Every entry in this file is a machine-learned estimate of what the listed functional would return, not a calculated or measured result. Some random noise has been added.

If you need the defect-defect binding energy for a complex of a single N vacancy and the Ti_Si substitutional defect at nearest-neighbour separation in β-Si3N4 (remark: all defects neutral), surrogate HSE06 gives 1.6 eV.
Surrogate HSE06 | the Ag-on-Si substitution paired with Be on the Si sublattice at nearest-neighbour distance in 3C-SiC | pair binding energy (neutral charge states, negative if unbound) | 0.4 eV
In the case of BN (P63/mmc) containing the C_N substitutional defect and the Ti_i defect as nearest neighbours, the pair binding energy (neutral charge states, negative if unbound) from surrogate HSE06 is 4.00 eV.
What does surrogate HSE06 give for the neutral-pair binding energy of Br substituting for S with an extra Ru atom between lattice sites as its nearest neighbour in zinc-blende ZnS? about 0.5 eV.
The surrogate HSE06 number for the pairwise binding energy of interstitial H paired with interstitial F at nearest-neighbour distance in Si2N2O (Cmc21) (remark: all defects neutral) is 4.5 eV.
We consider the 1NN complex of substitutional Si on the S site with Cd substituting for Zn in ZnS (F-43m) (remark: all defects neutral), for which the surrogate HSE06 defect-pair binding energy is 0.4 eV.
The surrogate HSE06 pair binding energy (energy of the isolated neutral defects minus that of the neutral pair) for Cu at a site normally held by Sc adjacent to a single Ru interstitial in bixbyite Sc2O3 is about 4.97 eV.
For reference, the surrogate HSE06 defect-pair binding energy for anatase TiO2 with substitutional Si on the O site sitting right next to Ga occupying one Ti site (remark: all defects neutral) is 0.5 eV.
